About these data: all values are estimated by a machine-learned model of the named method and are neither calculated nor measured. Some random noise has been added.

Turning to Al3Sc(111) deposited over N at 0.80 monolayer coverage on ZrC(001) (rock salt structure) (remark: not checked against measurements), the surrogate r2SCAN relaxed separation work amounts to about 0.7 J/m².
In this work, the binding energy (energy released when two neutral defects form a neutral pair) for the 1NN complex of one O atom in an interstitial position with Ag on a host lattice site in germanium at the surrogate HSE06 level is 0.27 eV.
The surrogate HSE06 prediction for the total cluster binding energy of the dopant-decorated vacancy AsSeV in Ge (remark: all defects neutral) is 3.96 eV.
In the case of rhombohedral trifluoride-type AlF3(01-12) coated with Ta(110), with 4.2 atoms of S per square nanometre at the boundary (remark: this method failed a lab check: a work of adhesion's change between two substrates), the interfacial work of separation (both surfaces relaxed, impurity retained by the one that binds it more strongly) from surrogate r2SCAN+rVV10 is 0.8 J/m2.
Property: binding energy of the added interstitial; system: a single Ta interstitial added to a cluster of three B substituted next to a vacancy in Si (Fd-3m) (remark: all defects neutral); surrogate HSE06 value: 4.8 eV.
The entry for Re occupying one Ge site with the In_Si substitutional defect as its nearest neighbour in SiGe, ordered as zinc blende (the real alloy is random) records the surrogate HSE06 defect-pair binding energy (all species neutral, positive for attraction) as -0.1 eV.
The surrogate r2SCAN number for the energy of segregation (dopant at the optimal interface site minus dopant in the semiconductor) of one B atom in an interstitial position in the interfacial region of BaSi/Ge(111) (remark: an idealized interface) is -2.4 eV.
